Properties predicted by machine learning for real and hypothetical materials (not simulated directly)

amorphous Ba0.6La0.4O1.2 on GaAs was studied in ML-r2SCAN with hybrid band edges (remark: a learned potential made the glass; this method failed a lab check), where its electron barrier height equals 1.29 eV.

Within ML-r2SCAN with hybrid band edges, a GaN channel with an amorphous TiₓZr₁₋ₓO₂ (x = 0.7) dielectric (remark: a learned potential made the glass; this method failed a lab check) is found to have an electron barrier height of 0.72 eV.

Within ML-r2SCAN with hybrid band edges, a single-layer MoTe₂ channel with an amorphous SiₓZr₁₋ₓO₂ (x = 0.7) dielectric (remark: a learned potential made the glass; this method failed a lab check) is found to have an electron barrier height of 1.92 eV.

amorphous Nb0.8Ba0.2O2.2 on 4H-SiC was studied in ML-r2SCAN with hybrid band edges (remark: a learned potential made the glass; this method failed a lab check), where its electron barrier height equals -0.16 eV.

a single-layer MoS₂ channel with an amorphous Ca₀.₆In₀.₄O₁.₂ dielectric was studied in ML-r2SCAN with hybrid band edges (remark: a learned potential made the glass; this method failed a lab check), where its electron barrier height equals 1.75 eV.

Within ML-r2SCAN with hybrid band edges, a Si channel with an amorphous Y₀.₅Hf₀.₅O₁.₀₇N₀.₄₆ dielectric (remark: a learned potential made the glass; this method failed a lab check) is found to have an electron barrier height of 1.21 eV.

Within ML-r2SCAN with hybrid band edges, a single-layer MoS₂ channel with an amorphous Be₀.₈In₀.₂O₁.₁ dielectric (remark: a learned potential made the glass; this method failed a lab check) is found to have an electron barrier height of 1.82 eV.

an InGaAs₂ channel with an amorphous Y₀.₈Hf₀.₂O₁.₂ dielectric was studied in ML-r2SCAN with hybrid band edges (remark: a learned potential made the glass; this method failed a lab check), where its electron barrier height equals 2.47 eV.

amorphous Ho0.5Ca0.5O1.07N0.12 on 4H-SiC was studied in ML-r2SCAN with hybrid band edges (remark: a learned potential made the glass; this method failed a lab check; 4f levels left out), where its electron barrier height equals -0.38 eV.

a Ge channel with an amorphous Al₀.₇Sc₀.₃O₁.₅ dielectric was studied in ML-r2SCAN with hybrid band edges, after melting in r2SCAN (remark: this method failed a lab check), where its electron barrier height equals 2.91 eV.

amorphous Ga0.9Hf0.1O1.13N0.28 on 4H-SiC was studied in ML-r2SCAN with hybrid band edges (remark: a learned potential made the glass; this method failed a lab check), where its electron barrier height equals -0.95 eV.

Within ML-r2SCAN with hybrid band edges, a 4H-SiC channel with an amorphous Zr₀.₇Sc₀.₃O₁.₅₉N₀.₁₈ dielectric (remark: a learned potential made the glass; this method failed a lab check) is found to have an electron barrier height of 0.12 eV.

a single-layer WSe₂ channel with an amorphous Ga₀.₈Y₀.₂O₁.₅ dielectric was studied in ML-r2SCAN with hybrid band edges (remark: a learned potential made the glass; this method failed a lab check), where its electron barrier height equals 0.06 eV.

an InAs channel with an amorphous Al₀.₇Nd₀.₃O₁.₅ dielectric was studied in ML-r2SCAN with hybrid band edges (remark: a learned potential made the glass; this method failed a lab check; 4f levels left out), where its electron barrier height equals 3.54 eV.

a GaN channel with an amorphous Ga₀.₈Hf₀.₂O₁.₃₇N₀.₁₅ dielectric was studied in ML-r2SCAN with hybrid band edges (remark: a learned potential made the glass; this method failed a lab check), where its electron barrier height equals 0.67 eV.

a Ge channel with an amorphous Ba₂In₂O₅ dielectric was studied in ML-r2SCAN with hybrid band edges (remark: a learned potential made the glass; this method failed a lab check), where its electron barrier height equals 0.77 eV.